Within ML-r2SCAN+rVV10, amorphous Si<sub>0.72</sub>Mg<sub>0.13</sub>Hf<sub>0.11</sub>Ta<sub>0.04</sub>O<sub>x</sub> (remark: a learned potential made the glass) is found to have a density of 3.30 g/cm³.

Within ML-r2SCAN meta-GGA, amorphous Fe69B22Ta9 (remark: a learned potential made the glass) is found to have a density of 8.72 g/cm³.